Estimates, from a fitted model

# ML-estimated direct gap [eV]; ML-estimated energy gap [eV]; ML-estimated enthalpy of formation from the elements [eV per atom]; ML-estimated total thermal conductivity [W/(m K)]
AlC2H6SeI3 3.57 3.02 -0.34 1.16
Ga4SiO4 3.82 3.54 -1.91 4.17
GaCa3As3 1.24 1.11 -1.10 1.81
PSnSe 1.29 0.92 -0.28 1.89
Zn0.81Cd0.19Te 2.07 2.07 -0.57 3.39
Ta0.7Ti0.5N0.3O1.5 0.78 0.34 -2.64 6.0
Hf1.67Ti0.33O4 4.23 3.82 -3.70 3.18
Rh2SeIBr7 1.64 1.56 -0.48 0.97
CsErEuSe3 1.75 2.06 -2.08 1.16
Sn0.98Ag0.02O 2.59 1.23 -1.45 4.62
MgCd3S4 (Pmn21) 3.23 2.97 -0.99 4.85
InLi3S4 3.32 2.95 -1.13 3.21
Cr0.03Ni0.97WO4 2.89 2.86 -1.96 4.36
SbGe3P3 1.01 0.82 -0.08 4.15
Zn5CaBa6P8 1.13 0.98 -1.01 1.26
FeSi3.6Sn0.4P4 1.25 1.12 -0.34 5.7
NiAl0.6Yb1.4O4 2.42 3.19 -2.93 4.29
GeS0.12Se0.88 1.25 1.21 -0.28 1.33
K2AgHoBr3.27I2.73 3.70 3.45 -1.62 0.346
In5Ag0.1Cu0.9S8 1.63 1.35 -0.70 2.77
Nb4Sr5Se15 0.92 1.07 -1.40 0.61
W0.995Si0.005Se2 (P63/mmc) 1.64 1.54 -0.64 29.4
Sr2ScAsO6 5.62 4.04 -3.02 4.67
LaSi9N13 5.15 4.65 -1.30 12.5
AgIn0.98Sn0.02O2 2.97 2.76 -1.25 5.9
ZrNF 3.60 3.14 -2.80 6.5
GaCu4Te4 0.71 0.74 -0.25 1.64
TiAg4S4 2.02 1.64 -0.55 0.437
AgSb0.95Si0.05O2 2.65 2.59 -1.04 0.86
Sr0.32Ge0.68S 2.24 2.08 -0.98 1.20
RuO0.06S1.84 1.74 1.38 -0.70 15.6
B0.3Si0.7 1.25 1.01 0.00 34.4